{"formula": "indium(101)/AlInN2(010) [wurtzite (10-10)] interface", "xc": "ML-r2SCAN+rVV10 with HSE06 band edges", "remark": "this method failed a lab check", "Schottky barrier Φp [eV]": 1.85}
{"formula": "tantalum disilicide (10-10)/scandium disilicate (110) interface", "xc": "ML-r2SCAN+rVV10 with HSE06 band edges", "remark": "this method failed a lab check", "Schottky barrier Φp [eV]": 5.08}
{"formula": "NdCd(100)/SrMg2As2(0001) interface, coincidence cell 2", "xc": "ML-r2SCAN+rVV10 with HSE06 band edges", "remark": "this method failed a lab check; 4f levels left out", "Schottky barrier Φp [eV]": 1.53}
{"formula": "C2 Ni5Ge3(001) on Fm-3m BaF2(111), fit 2", "xc": "ML-r2SCAN+rVV10 with HSE06 band edges", "remark": "this method failed a lab check", "Schottky barrier Φp [eV]": 5.58}